{"formula": "Be2TeSe", "sg": "I-42d, no. 122", "xc": "ML-DFT (r2SCAN)", "largest longitudinal e [C/m²]": 0.30}
{"formula": "ScCuSeS", "sg": "P3m1, no. 156", "xc": "ML-DFT (r2SCAN)", "largest longitudinal e [C/m²]": 0.40}
{"formula": "C3Li5N5O3Zn", "sg": "Cc", "xc": "ML-r²SCAN+rVV10 and r²SCAN", "largest longitudinal e [C/m²]": 0.32}
{"formula": "Zn3V9O16", "sg": "P-4m2, no. 115", "xc": "ML-r²SCAN+U and HSE06", "largest longitudinal e [C/m²]": 0.06}
{"formula": "Sr2ZnSn2OS6", "sg": "P-42_1m, no. 113", "xc": "ML-DFT (r2SCAN)", "largest longitudinal e [C/m²]": 0.27}
{"formula": "CdBeS2", "sg": "I-42d, no. 122", "xc": "ML-DFT (r2SCAN)", "largest longitudinal e [C/m²]": 0.17}
{"formula": "BiY15O24", "sg": "C2", "xc": "ML-r²SCAN and HSE06", "largest longitudinal e [C/m²]": 0.24}
{"formula": "MgAu2(SO4)4", "sg": "Fdd2, no. 43", "xc": "ML-DFT (r2SCAN)", "largest longitudinal e [C/m²]": 0.12}
{"formula": "ScTa3O9", "sg": "Cc, no. 9", "xc": "ML-DFT (r2SCAN)", "largest longitudinal e [C/m²]": 2.16}
{"formula": "FeZrNbO6", "sg": "P42nm", "xc": "ML-r²SCAN+U and HSE06", "largest longitudinal e [C/m²]": 0.41}
{"formula": "Sr3As8Te3", "sg": "Pmn21", "xc": "ML-r²SCAN+rVV10 and r²SCAN", "largest longitudinal e [C/m²]": 0.30}
{"formula": "Ga4SiS4", "sg": "Cc, no. 9", "xc": "ML-r²SCAN+rVV10 and r²SCAN", "largest longitudinal e [C/m²]": 0.29}
{"formula": "OsOF3", "sg": "P2_12_12_1, no. 19", "xc": "ML-r²SCAN+U and HSE06", "largest longitudinal e [C/m²]": 0.11}
{"formula": "CsLiTlSb", "sg": "R3m", "xc": "ML-r²SCAN+rVV10 and r²SCAN", "largest longitudinal e [C/m²]": 0.26}
{"formula": "In4SnS4", "sg": "Cc, no. 9", "xc": "ML-r²SCAN+rVV10 and r²SCAN", "largest longitudinal e [C/m²]": 0.65}
{"formula": "WOS", "sg": "P213", "xc": "ML-DFT (r2SCAN)", "largest longitudinal e [C/m²]": 0.31}